# Properties predicted by machine learning for possibly hypothetical materials (not simulated directly)

Within an ML model of the study of a defect (r²SCAN+rVV10, against HSE06's band edges, with one trapped carrier's self-interaction removed), the point defect Ge(S) in tetragonal Al12C5S8 (space group I-4) (remark: further charges may be stable) is found to have a defect formation energy E_f (EF at midgap, most favorable chemical potentials) of 2.45 eV.

Within ML-r²SCAN+rVV10 with HSE06 band edges, Sn(100) on Sb2O3(100) (valentinite structure) is found to have a ΦBn of 1.25 eV.

Within ML-r2SCAN, a neutral W vacancy in WMo2Fe (space group Cmmm) (W-rich) is found to have an energy of formation of 2.80 eV.

The (001) surface of IrBr4 (space group Pbca) was studied in ML-r²SCAN+rVV10, where its specific surface energy equals 0.14 J/m^2.

Within ML-r2SCAN, orthorhombic SrMg2Pt (space group Cmcm) is found to have a bulk modulus K of 44.0 GPa.

C4H10N8O6 (space group P-1) was studied in ML-r2SCAN, where its bulk modulus K equals 19.4 GPa.

Within ML-r2SCAN, the (001) surface of CaLaYPo4 (space group Cm) (from the bulk band edges) is found to have an ionization potential (IP) of 4.09 eV.

Within ML-r2SCAN, monoclinic Mg3PdO2(BO3)2 (space group C2/m) (T = 300 K) is found to have an isotopically pure lattice thermal conductivity of 26.9 W m⁻¹ K⁻¹.

CaPd5Hf (space group P4/mmm) was studied in ML-r2SCAN, where its bulk resistivity at room temperature equals 8.1 uOhm cm.

YAu on α-Ga2O3(0001) was studied in ML-r2SCAN, where its specific interface energy γi equals -4.55 J/m^2.

Within ML-r2SCAN, rhombohedral BaPdCuGa (space group R3m) is found to have a Drude plasma frequency of 5.15 eV.

Within ML-r²SCAN+rVV10, the Al(110)–single-layer MoSSe (S side down) interface is found to have an unrelaxed work of separation W_sep of 0.75 J/m^2.